Estimated by a model fitted to DFT

{"compound": "Er(10-10)/SrTiO3(100)", "method": "surrogate r2SCAN+rVV10", "remark": "this method failed a lab check: work of separation", "work of separation W_sep [J/m^2]": 2.8}
{"compound": "interface between Y(0001) and TaN-terminated TaN(10−11) (tungsten carbide type)", "method": "surrogate r2SCAN+rVV10", "remark": "this method has passed no lab check, and failed one on pairs that react", "work of separation W_sep [J/m^2]": 3.6}
{"compound": "P42/mnm ZnSb2O6(100) on F-43m InSb(100)", "method": "surrogate r2SCAN+rVV10", "work of separation W_sep [J/m^2]": 0.8}
{"compound": "FeNi3(111)/Ta2C(0001)", "method": "surrogate r2SCAN+rVV10", "work of separation W_sep [J/m^2]": 5.3}
{"compound": "Fm-3m Al(100) on Fd-3m LaPt2(100)", "method": "surrogate r2SCAN+rVV10", "work of separation W_sep [J/m^2]": 3.3}
{"compound": "CrB4(001)/SmSI(0001)", "method": "surrogate r2SCAN+rVV10", "remark": "this method failed a lab check: work of separation", "work of separation W_sep [J/m^2]": 0.5}
{"compound": "Nb(110)/PrHg(100)", "method": "surrogate r2SCAN+rVV10", "work of separation W_sep [J/m^2]": 2.7}
{"compound": "MgAu(111)/In(110)", "method": "surrogate r2SCAN+rVV10", "work of separation W_sep [J/m^2]": 1.6}
{"compound": "ErSb(100)/CrO2(101)", "method": "surrogate r2SCAN+rVV10", "work of separation W_sep [J/m^2]": 2.2}
{"compound": "ScPd3(100)/NiAl(110)", "method": "surrogate r2SCAN+rVV10", "work of separation W_sep [J/m^2]": 3.6}
{"compound": "interface between Ag(001) and rhombohedral perovskite-structured LaAlO3(11−20)", "method": "surrogate r2SCAN+rVV10", "remark": "this method failed a lab check: a work of adhesion's change between two substrates", "work of separation W_sep [J/m^2]": 0.8}
{"compound": "Fm-3m Co2MnGe(110) on Pnma Ir2Si(100)", "method": "surrogate r2SCAN+rVV10", "work of separation W_sep [J/m^2]": 4}
{"compound": "Cu(100)/monoclinic BiVO4(11-1)", "method": "surrogate r2SCAN+rVV10", "remark": "this method failed a lab check: work of separation", "work of separation W_sep [J/m^2]": 1}
{"compound": "LaGa2(0001)/AlO2H(100)", "method": "surrogate r2SCAN+rVV10", "remark": "this method failed a lab check: work of separation", "work of separation W_sep [J/m^2]": 0.8}
{"compound": "Fm-3m TaN(100) on I4/mcm W5Si3(100)", "method": "surrogate r2SCAN+rVV10", "work of separation W_sep [J/m^2]": 2}
{"compound": "Li(110)/SiO2(100) (P41212)", "method": "surrogate r2SCAN+rVV10", "remark": "this method failed a lab check: work of separation", "work of separation W_sep [J/m^2]": 3}
{"compound": "SrSiO3(11-1)/t-ZrO2(100)", "method": "surrogate r2SCAN+rVV10", "work of separation W_sep [J/m^2]": 0.8}
{"compound": "PbI2(0001)/TeO2(110)", "method": "surrogate r2SCAN+rVV10", "work of separation W_sep [J/m^2]": 0.2}
{"compound": "I4/mmm Li2CN2(101) on Pnma MoO3(100)", "method": "surrogate r2SCAN+rVV10", "work of separation W_sep [J/m^2]": 0.5}
{"compound": "Pnnm PtGe2(110) on Fd-3m Si(100)", "method": "surrogate r2SCAN+rVV10", "remark": "this method failed a lab check: work of separation", "work of separation W_sep [J/m^2]": 1.9}
{"compound": "PrB6(111)/Ta2Si(112)", "method": "surrogate r2SCAN+rVV10", "work of separation W_sep [J/m^2]": 3.3}
{"compound": "RuTe2(110)/BaBiO3(010)", "method": "surrogate r2SCAN+rVV10", "work of separation W_sep [J/m^2]": 1.3}
{"compound": "Ti6Ge5(011)/tetragonal BaTiO3(210)", "method": "surrogate r2SCAN+rVV10", "remark": "this method failed a lab check: work of separation", "work of separation W_sep [J/m^2]": 2.6}
{"compound": "Mo2C(101)/BaZnF4(010)", "method": "surrogate r2SCAN+rVV10", "remark": "this method failed a lab check: work of separation", "work of separation W_sep [J/m^2]": 0.8}
{"compound": "TlAgTe(100)/SnSe(100) (Pnma)", "method": "surrogate r2SCAN+rVV10", "work of separation W_sep [J/m^2]": 0.4}
{"compound": "BaO2(001)/GaSb(100)", "method": "surrogate r2SCAN+rVV10", "work of separation W_sep [J/m^2]": 0.5}
{"compound": "P4/mmm MnPt(110) on I-42d AgAlS2(101)", "method": "surrogate r2SCAN+rVV10", "remark": "this method failed a lab check: work of separation", "work of separation W_sep [J/m^2]": 1.6}
{"compound": "LaRh(001)/cubic CuI(100)", "method": "surrogate r2SCAN+rVV10", "remark": "this method failed a lab check: work of separation", "work of separation W_sep [J/m^2]": 1.3}
{"compound": "Co3O4(100)/SiSe2(110)", "method": "surrogate r2SCAN+rVV10", "work of separation W_sep [J/m^2]": 0.7}
{"compound": "NiAl(110)/PtSb(10-11)", "method": "surrogate r2SCAN+rVV10", "work of separation W_sep [J/m^2]": 2.4}
{"compound": "LuS(100)/ScSi(001)", "method": "surrogate r2SCAN+rVV10", "work of separation W_sep [J/m^2]": 1.4}
{"compound": "LaMg3(111)/MoO3(100)", "method": "surrogate r2SCAN+rVV10", "remark": "this method failed a lab check: work of separation", "work of separation W_sep [J/m^2]": 4.4}